Estimates from a network trained on simulations for known or invented materials (not simulated directly):

1. GaN(0001) contacted by Bi: ML-r2SCAN with HSE06 band edges (remark: this method failed a lab check) Schottky barrier Φn 0.67 eV
2. NdTmIn(001) slab (No. 139): ML-r²SCAN surface energy σ 0.74 J/m2
3. V(110) slab (No. 229): ML-RPBE E_ads(H) from RPBE -0.85 eV
4. ErMg6Zr (P4/mmm): ML-r²SCAN ħω_p 3.30 eV
5. Mg24Sn7GeO32 (No. 35): ML-r²SCAN rigidity modulus 59 GPa
6. ML arsenene/Sn(101): ML-r2SCAN+rVV10 with HSE06 band edges (remark: this method failed a lab check) Schottky barrier Φn 0.70 eV
7. Fe15Pd (No. 221): ML-r²SCAN ħω_p 5.69 eV
8. ScBiS3 (No. 62), Bi-site Pb: an ML model of the study of a defect (r2SCAN, against HSE06's band edges) (remark: further charges may be stable) defect formation enthalpy at mid-gap EF under the growth conditions most favourable to the defect 0.13 eV
9. La0.55Si0.4Y0.05O1.7 glass: an ML model of a learned potential density 4.93 g/cc
10. Y3Fe4Ge2Si4 (No. 65): ML-r²SCAN rigidity modulus 72 GPa
11. FeSc3O6 (No. 148), neutral Sc vacancy, Sc-rich: ML-r2SCAN+U energy of formation 12.84 eV
12. C15H18ClF2CsO (No. 5): ML-r2SCAN+rVV10 average electron effective mass 5.3 m₀